Estimates, from a fitted model

# ML-estimated fundamental gap [electronvolts]; ML-estimated Debye temperature [K]; ML-estimated Young's modulus [GPa]
Nd2MgSe4, 2.20 223 60
Cl2Ge, 4.09 184 22.8
SrMnGe1.8Si0.2O6, 3.35 417 112
La0.1Pr0.9In3S6, 1.16 270 72
Li2W2S2O11, 4.06 303 54
CuIB14, 2.17 854 310
Ta3Cu3NaRb6Se13, 2.19 143 21.6
MoBa2O5, 3.48 313 88
Ba3SbAs, 0.90 163 39.1
InCrSeI4, 1.37 135 26.6
Zn(SbF6)2, 6.18 267 43.5
K0.99Rb0.01LaTiO4 (P4/nmm, No. 129), 4.08 441 137
Cu2BaSiTe4, 1.49 197 48.8
EuNdO3, 3.56 374 164
Zn6As4H14O23, 4.74 362 57
Ta2Mg2Te2O11, 4.08 367 122
Hf0.85Zr0.15Mo2O8, 3.31 347 94
Cs6Ag2Sn7Se16S2, 1.77 144 24.8
BiPt2O4, 0.60 287 146
GaNaCs2Cl6, 5.31 197 28.3
K2CsBO3, 4.58 241 32.5
AgTl2SbO0.4Se3.6, 1.10 128 26.3
Li0.9Cd0.05Pt1.95Ga0.1N3 (Cmc21, No. 36), 0.93 333 148
B3SbI12, 2.27 102 12.6
Cs3Ti2As5S18, 1.81 205 29.3
LuK2SClO7 (Pbcn), 6.25 274 42.5
Tl2AgBiBr1.4I4.6, 1.88 109 21.0
CsSrI3, 5.12 110 15.5
Y2SeO2, 3.69 415 161
Cs2K0.9Rb0.1BiCl6, 3.31 154 21.8
Ag3Cd2Yb3S8, 2.14 215 59
Nd2O1.98S0.02Te (P-3m1, No. 164), 2.57 290 108